Approximate values from a learned model for materials that may not exist.

ML-r²SCAN run on wurtzstannite Cu2S4SnZn finished: electronic contribution to the dielectric constant from r2SCAN = 8.9
ML-r²SCAN+U and HSE06 run on CrNa3O4 (space group Pmn21, #31) finished: electronic dielectric constant = 2.66
ML-HSEsol run on AlKNa2Sb12Zn2 (space group P21/c, #14) finished: electronic dielectric constant = 11.6
ML-HSE run on BaGeTeO6 (space group P312) finished: electronic dielectric constant = 3.12
ML-r²SCAN run on Lu2PbS4 (space group Pnma, #62) finished: electronic contribution to the dielectric constant from r2SCAN = 7.19
ML-r²SCAN run on AlO8RbTe2 (space group P21, #4) finished: electronic contribution to the dielectric constant from r2SCAN = 3.20
ML-r²SCAN run on C9H14Br2N4 (space group P21/m) finished: electronic dielectric constant = 2.87
ML-r²SCAN run on Nb2O5 (space group C2/m, #12) finished: electronic contribution to the dielectric constant from r2SCAN = 4.75
ML-HSE run on BrGd3O4 (space group Cmcm, #63) finished: electronic dielectric constant = 3.65
ML-r²SCAN run on Be2InLiSe4 (space group Pc, #7) finished: electronic contribution to the dielectric constant from r2SCAN = 5.70
ML-r²SCAN run on CaO6Os2 (space group I-4, #82) finished: electronic dielectric constant = 11.3
ML-r²SCAN+U and HSE06 run on CrNd3O22Si4Ti4 (space group C2, #5) finished: electronic dielectric constant = 3.88
ML-r²SCAN run on In6S7 (space group P21/m) finished: electronic contribution to the dielectric constant from r2SCAN = 8.8
ML-r²SCAN+U and PBEsol+U run on AlFeLi2O4 (space group P-1, #2) finished: electronic dielectric constant = 4.20
ML-r²SCAN run on AuInS2 (space group I41/a, #88) finished: electronic dielectric constant = 5.34
ML-r²SCAN run on Bi2O35Se7Ti9 (space group P21/c, #14) finished: electronic dielectric constant = 4.91